At the ML-DFT (r2SCAN) level, Al$_{25.3}$Ta$_{9.7}$La$_{3.9}$O$_{47}$N$_{14}$ glass (remark: a learned potential made the glass) shows an estimated bandgap energy with band tails included of 3.0 eV.

At the ML-hybrid DFT (HSE06) level, germanium-silicon-tellurium-selenium glass (11 at.% Ge, 18 at.% Si, 62 at.% Te and 9 at.% Se) (remark: a learned potential made the glass) shows an estimated electronic band gap ignoring tail states of 1.5 eV.

At the ML-DFT (r2SCAN) level, amorphous As92La8 oxynitride with 8% N (remark: a learned potential made the glass) shows an estimated bandgap energy with band tails included of 2.9 eV.

According to ML-DFT (r2SCAN), Al/Sc-doped SiO$_2$ glass (10 cation % Al and 5 cation % Sc) (remark: a learned potential made the glass) has an estimated bandgap energy with band tails included of 4.8 eV.

At the ML-DFT (r2SCAN) level, Si$_{24.1}$Mg$_{16.7}$O$_{48}$N$_{11.3}$ glass (remark: a learned potential made the glass) shows an estimated bandgap energy with band tails included of 3.5 eV.

According to ML-hybrid DFT (HSE06), amorphous Si91Al9 oxide (remark: a learned potential made the glass) has an estimated bandgap energy with band tails included of 6.3 eV.

At the ML-hybrid DFT (HSE06) level, germanium-silicon-selenium-sulfur glass (26 at.% Ge, 30 at.% Si, 12 at.% Se and 32 at.% S) (remark: a learned potential made the glass) shows an estimated electronic band gap ignoring tail states of 2.1 eV.

At the ML-DFT (r2SCAN) level, amorphous Si49Al27Ti24 oxide (remark: a learned potential made the glass) shows an estimated bandgap energy with band tails included of 3.1 eV.

According to ML-DFT (r2SCAN), Al$_{24.9}$La$_{11.8}$Si$_{2.8}$O$_{60.6}$ glass (remark: a learned potential made the glass) has an estimated bandgap energy with band tails included of 4.2 eV.

At the ML-DFT (r2SCAN) level, amorphous Sb79Sr14Y7 oxide (remark: a learned potential made the glass) shows an estimated bandgap energy with band tails included of 2.7 eV.

At the ML-DFT (r2SCAN) level, Si$_{20.5}$Al$_{13.3}$Sr$_{4.2}$O$_{55.8}$N$_{6.2}$ glass (remark: a learned potential made the glass) shows an estimated bandgap energy with band tails included of 3.8 eV.

According to ML-hybrid DFT (HSE06), tellurium-selenium glass (79 at.% Te and 21 at.% Se) (remark: a learned potential made the glass) has an estimated electronic band gap ignoring tail states of 1.2 eV.